However they are worded, all statements below give machine-learned estimates of the named method's results, not calculations or measurements. Some random noise has been added.

The surrogate HSE06 value of the neutral-state binding energy for an extra B atom on the monolayer next to an extra Ru atom on the monolayer in monolayer MoSe2 is about 0.7 eV.
In surrogate HSE06, the pair binding energy associated with a vacant S site with the Pt-on-Zn substitution as its nearest neighbour in zinc-blende ZnS (remark: all defects neutral) is 2.6 eV.
The short answer is that the surrogate HSE06 binding energy (neutral pair relative to its separate neutral parts, positive if bound) for a complex of Al at an interstitial site and a single Pd interstitial at nearest-neighbour separation in fluorite CaF2 is about 1.0 eV.
This section concerns the 1NN complex of an extra vanadium atom between lattice sites with substitutional Ni on the Ti site in TiO2 (I41/amd), whose pairing energy (isolated neutral defects minus neutral pair, positive if bound) in surrogate HSE06 is 4.4 eV.
This section concerns a pair of adjacent defects in monolayer WSe2 comprising Te at a site normally held by Se and the Nb adatom, whose binding energy (cost of moving the two defects far apart, all species neutral) in surrogate HSE06 is 0.7 eV.
In the surrogate HSE06 description of a complex of the Zr_i defect and the Cr interstitial at nearest-neighbour separation in Al2O3 (R-3c), the complex binding energy (sum of the two neutral formation energies minus that of the neutral pair) is about 0.7 eV.
Result for the S-on-Se substitution next to a single O adatom in monolayer MoSe2, surrogate HSE06 level, binding energy (drop in energy from two distant neutral defects to one neutral pair): 0.8 eV.
For one Zr atom in an interstitial position and an extra N atom between lattice sites on neighbouring sites in InGaZnO4 (remark: all defects neutral), the binding energy at the surrogate HSE06 level of theory is 3.7 eV.
Evaluating the defect-defect binding energy for the first-neighbour pair formed by the Sc vacancy and a single Ti atom replacing Sc in bixbyite Sc2O3 (remark: all defects neutral) with surrogate HSE06 gives 4.1 eV.
The surrogate HSE06 prediction for the pair binding energy (neutral charge states, negative if unbound) of the nearest-neighbour pair of substitutional Cd on the Hf site and one Se atom in place of a host O atom in HfZrO4 (Pc) is about 1.44 eV.
